Estimated by a model fitted to DFT

Pd4Se(100) (P-421c)/Ir(110) (Fm-3m); estimated r²SCAN+rVV10; work of separation: 4.23 J/m²
Nb(110) bonded to BaF2(111) (fluorite structure); estimated r²SCAN+rVV10 (remark: this method failed a lab check: a work of adhesion's change between two substrates); work of separation: 0.71 J/m²
GaN(100) (F-43m)/BaSe(100) (Fm-3m); estimated r²SCAN+rVV10; work of separation: 1.96 J/m²
PdSi(011) (Pnma)/HfMo2(110) (Fd-3m); estimated r²SCAN+rVV10; work of separation: 4.07 J/m²
YH2(111) (Fm-3m)/Y6WO12(11-20) (R-3); estimated r²SCAN+rVV10 (remark: this method failed a lab check: work of separation); work of separation: 0.83 J/m²
ScAl3(111) (Pm-3m)/PbS(100) (Fm-3m); estimated r²SCAN+rVV10 (remark: this method failed a lab check: work of separation); work of separation: 1.23 J/m²
TbZn(110) (Pm-3m)/Sr3GeO(100) (Pnma); estimated r²SCAN+rVV10 (remark: this method failed a lab check: work of separation); work of separation: 1.15 J/m²
Imm2 Cu2SnTe3(010) on P-3m1 Ag2F(01-11); estimated r²SCAN+rVV10; work of separation: 0.77 J/m²
P63/mmc La(0001) on I4/mmm TiAl3(101); estimated r²SCAN+rVV10; work of separation: 2.67 J/m²
Co2Al9(001) (P21/c)/CuAl(001) (C2/m); estimated r²SCAN+rVV10; work of separation: 3.12 J/m²
P6222 TaGe2(0001) on C2/m NbAs2(10-1); estimated r²SCAN+rVV10; work of separation: 2.01 J/m²
P63/mmc Ti2AlN(0001) on C2/c ZrMo2O8(20-1); estimated r²SCAN+rVV10 (remark: this method failed a lab check: work of separation); work of separation: 4.52 J/m²